Machine-learning estimates for materials that may not exist (not simulated directly):

| crystal | space group | case | method | remark | result |
|---|---|---|---|---|---|
| Mg2Sn(111) (Fm-3m) with a HfS2(0001) (P-3m1) overlayer | - | - | ML-r2SCAN+rVV10 with HSE06 band edges | - | valence band discontinuity ΔE_v (positive if higher in the film) -1.71 eV |
| triclinic Hf2Th6TaHg4C4 | P1 | - | ML-r2SCAN, quasi-harmonic to first order | - | r2SCAN-calculated average linear thermal expansivity at room temperature 7.7 ppm/°C |
| amorphous Si60Cu36Ti4 oxide | - | - | ML-r2SCAN | a learned potential made the glass | ΔE_form -2.58 eV/atom |
| FeSeS | Pmn21 | (110) surface | ML-r2SCAN | - | surface energy per unit area 1.04 J m-2 |
| body-centered cubic rhodium metal | - | isolated Ge impurity | ML-r2SCAN | - | solution energy relative to the elemental solute -0.88 eV |
| orthorhombic Nb3N5 (1 1 0) surface | Cmcm | from the bulk band edges | ML-HSE06 | - | IP 6.12 eV |
| monoclinic Ti2O3(SO4) | C2/c | - | ML-r2SCAN+rVV10 | without LO-TO splitting | highest Γ-point phonon frequency 1214 1/cm |
| cubic In18O4Cl13H | Im-3 | - | ML-r2SCAN | - | shear modulus G 9.1 GPa |
| monolayer SnS contacted by Ir(111) | - | - | ML-r2SCAN+rVV10 with HSE06 band edges | this method failed a lab check | n-SBH 0.96 eV |
| tetragonal HfNb2 | I4/mmm | - | ML-r2SCAN | - | K_0 140 GPa |
| monoclinic PtGa2RhCl5 | Cm | - | ML-r2SCAN+rVV10 | - | estimated band-gap energy 0.90 eV |
| triclinic Y7NbCoBr13Cl3 | P-1 | - | ML-HSE06 | - | optical dielectric constant 4.53 |